Surrogate-model predictions

According to ML-predicted r2SCAN+rVV10, Pm-3n Nb<sub>3</sub>Sn (100) on a Fd-3m Y<sub>2</sub>Ti<sub>2</sub>O<sub>7</sub> (100) substrate (remark: this method failed a lab check: work of separation) has a work of separation (WoS) of 1.7 J m⁻². According to ML-predicted r2SCAN+rVV10, Pm-3m YPt<sub>3</sub> (111) on a P6<sub>3</sub>/mcm Nb<sub>5</sub>N<sub>6</sub> (0001) substrate has a work of separation (WoS) of 2.7 J m⁻². At the ML-predicted r2SCAN+rVV10 level, Fm-3m Mg<sub>2</sub>Ge (111) on a Fd-3m Ge (110) substrate shows a work of separation (WoS) of 1 J m⁻². According to ML-predicted r2SCAN+rVV10, Cmcm YGe (001) on a P6<sub>3</sub>/mmc Tm (0001) substrate has a work of separation (WoS) of 2.2 J m⁻². According to ML-predicted r2SCAN+rVV10, C2/m NbTe<sub>2</sub> (20-1) on a Pm-3m HfIr<sub>3</sub> (111) substrate has a work of separation (WoS) of 1.9 J m⁻². At the ML-predicted r2SCAN+rVV10 level, Pm-3m FeNi<sub>3</sub> (110) on an Ama2 Sr<sub>2</sub>SnS<sub>4</sub> (100) substrate (remark: this method failed a lab check: work of separation) shows a work of separation (WoS) of 1.5 J m⁻². At the ML-predicted r2SCAN+rVV10 level, Pnnm CuSe<sub>2</sub> (010) on a Pm-3m Fe<sub>4</sub>N (100) substrate shows a work of separation (WoS) of 3.4 J m⁻². At the ML-predicted r2SCAN+rVV10 level, P-4m2 AlInAs<sub>2</sub> (001) [zincblende (100)] on a F-43m ZnTe (100) substrate shows a work of separation (WoS) of 1 J m⁻². At the ML-predicted r2SCAN+rVV10 level, P-6m2 MoC (10-10) on a Fd-3m NdMg<sub>2</sub> (110) substrate shows a work of separation (WoS) of 3.2 J m⁻². According to ML-predicted r2SCAN+rVV10, Pd (001) bonded to ZnTiO<sub>3</sub> (0001) (ilmenite structure) (remark: this method failed a lab check: a work of adhesion's change between two substrates) has an interfacial cleavage energy of 1.3 J m⁻². According to ML-predicted r2SCAN+rVV10, P4<sub>2</sub>/mnm MoO<sub>2</sub> (001) on a Cmcm InBr (010) substrate (remark: this method failed a lab check: work of separation) has a work of separation (WoS) of 0.7 J m⁻². At the ML-predicted r2SCAN+rVV10 level, I4/mcm TiSb2(110) on Fddd Ag2SO4(111) (remark: this method failed a lab check: work of separation) shows a work of separation (WoS) of 1.3 J m⁻². According to ML-predicted r2SCAN+rVV10, P4<sub>1</sub>32 Nb<sub>3</sub>Al<sub>2</sub>C (100) on an Immm Rb<sub>2</sub>PtS<sub>2</sub> (001) substrate (remark: this method failed a lab check: work of separation) has a work of separation (WoS) of 1.3 J m⁻². According to ML-predicted r2SCAN+rVV10, P6<sub>3</sub>/mmc Lu (10-10) on a Pnma Ni<sub>2</sub>Ge (001) substrate has a work of separation (WoS) of 4.2 J m⁻². According to ML-predicted r2SCAN+rVV10, Fm-3m AcH<sub>2</sub> (111) on an Im-3m Ra (110) substrate has a work of separation (WoS) of 0.5 J m⁻². According to ML-predicted r2SCAN+rVV10, P6/mmm MgB<sub>2</sub> (10-11) on a P-3m1 ThCu<sub>2</sub>P<sub>2</sub> (0001) substrate (remark: this method failed a lab check: work of separation) has a work of separation (WoS) of 1.5 J m⁻². According to ML-predicted r2SCAN+rVV10, Fm-3m ScSe (100) on an I-42d ZnCN<sub>2</sub> (110) substrate (remark: this method failed a lab check: work of separation) has a work of separation (WoS) of 0.8 J m⁻². According to ML-predicted r2SCAN+rVV10, Al<sub>3</sub>Sc (111) bonded to Nb-terminated NbB<sub>2</sub> (0001) (aluminium diboride structure) (remark: this method has passed no lab check, and failed one on pairs that react) has an interfacial cleavage energy of 4 J m⁻². At the ML-predicted r2SCAN+rVV10 level, Mg (0001) bonded to HfN (110) (rock salt structure) (remark: this method has passed no lab check, and failed one on pairs that react) shows an interfacial cleavage energy of 2.2 J m⁻². According to ML-predicted r2SCAN+rVV10, P4/mmm NbIr (110) on a P-3m1 La<sub>2</sub>O<sub>2</sub>Se (01-11) substrate (remark: this method failed a lab check: work of separation) has a work of separation (WoS) of 1.9 J m⁻². According to ML-predicted r2SCAN+rVV10, C2/c Nb2O5(100) on R3m Sb2TeSe2(0001) has a work of separation (WoS) of 0.3 J m⁻². According to ML-predicted r2SCAN+rVV10, Fm-3m TiN (100) on a F-43m ScAuSn (100) substrate (remark: this method failed a lab check: work of separation) has a work of separation (WoS) of 1.1 J m⁻². At the ML-predicted r2SCAN+rVV10 level, P6<sub>3</sub>/mmc Pm (0001) on a Pnma NiSi (111) substrate shows a work of separation (WoS) of 3.5 J m⁻². According to ML-predicted r2SCAN+rVV10, Cmcm FeAl6(001) on I4/mcm Mo5Si3(110) has a work of separation (WoS) of 3.6 J m⁻².